Machine-learning estimates, not calculations

Calculations on Sr interstitial, q = +2 in 4H-SiC with estimated r2SCAN yield a migration enthalpy of 2.13 eV.